LaSbO3 (C2/c)
functional: ML-DFT (r2SCAN)
hole mass: 4.2 m_e

BaNi11Al4O16F4 (P422)
functional: ML-DFT (r2SCAN)
hole mass: 2.55 m_e

Sr23InW7ReN32 (Cm)
functional: ML-DFT (r2SCAN)
hole mass: 11.4 m_e

C7H12AgN5S3 (P-1)
functional: ML-r2SCAN+rVV10
hole mass: 6.1 m_e

Fr2RbGdCl6 (Fm-3m)
functional: ML-r2SCAN+rVV10
hole mass: 3.6 m_e

CsKPtTe2 (Imm2)
functional: ML-r2SCAN+rVV10
hole mass: 0.97 m_e

Cs4CuGaSe4 (I222)
functional: ML-r2SCAN+rVV10
hole mass: 4.1 m_e

Li4Lu3AlC2O4F14 (C2)
functional: ML-DFT (r2SCAN)
hole mass: 29.2 m_e

KWCl6 (C2/c)
functional: ML-r2SCAN+U+rVV10
hole mass: 7.4 m_e

ordered Ba1.5Ca1.5Te2WO12 (P-1)
functional: ML-DFT (r2SCAN)
hole mass: 9.5 m_e

Ag2FeGeO4 (Pmn21)
functional: an ML model of a calculation of effective masses (r2SCAN on HSE06's structure, without spin-orbit coupling)
mean hole mass: 8.7 mₑ

SrAg2GeTe2S2 (C2)
functional: ML-DFT (r2SCAN)
hole mass: 0.40 m_e

perovskite LaErO3
functional: an ML model of a calculation of effective masses (r2SCAN on HSE06's structure, without spin-orbit coupling)
mean hole mass: 1.98 mₑ

ScNbRh2Sn2 (Pmn21)
functional: ML-DFT (r2SCAN)
hole mass: 1.11 m_e

Sr6PoSe5 (C2/m)
functional: ML-r2SCAN+rVV10
hole mass: 0.76 m_e

Ac2FeWO6 (P21/c)
functional: ML-r2SCAN+U
hole mass: 3.3 m_e

Ba6SnGe2Te12 (I-42d)
functional: ML-r2SCAN+rVV10
hole mass: 0.79 m_e

K2TiHF7 (P21/m)
functional: ML-DFT (r2SCAN)
hole mass: 27.2 m_e

CeAlSe3 (Pnma)
functional: ML-HSE06 with spin-orbit coupling where it matters, averaged at 300 K, over all directions
mean hole mass in HSE06: 5.9 mₑ

ordered Cs0.5Rb0.5Se (Pmc21)
functional: ML-r2SCAN+rVV10
hole mass: 2.57 m_e

Sr6Sn3IrO12 (C2/m)
functional: ML-DFT (r2SCAN)
hole mass: 3.7 m_e

CsBiMo2O8 (P-3)
functional: ML-DFT (r2SCAN)
hole mass: 4.7 m_e

BaCu2O4 (I41/a)
functional: ML-DFT (r2SCAN)
hole mass: 7.4 m_e

C21H14BrFO2 (P3)
functional: ML-r2SCAN+rVV10
hole mass: 10.1 m_e

Na3CrCl6 (P-31c)
functional: ML-r2SCAN+U+rVV10
hole mass: 9.4 m_e

Tl2RbScF6 (Fm-3m)
functional: ML-r2SCAN+U
hole mass: 3.12 m_e

Rb2Mn3Te4 (Ibam)
functional: ML-r2SCAN+rVV10
hole mass: 2.18 m_e

monohydrocalcite (CaCO3·H2O)
functional: ML-r2SCAN+rVV10
hole mass: 13.5 m_e

RaHgTe2 (Pbam)
functional: ML-r2SCAN+rVV10
hole mass: 0.66 m_e

Cd5O(OH)8 (P-3m1)
functional: ML-r2SCAN+rVV10
hole mass: 2.47 m_e

RbK2Tl2Cl5 (P4/m)
functional: ML-r2SCAN+rVV10
hole mass: 1.55 m_e

K6O2FCl (Cmmm)
functional: ML-r2SCAN+rVV10
hole mass: 2.36 m_e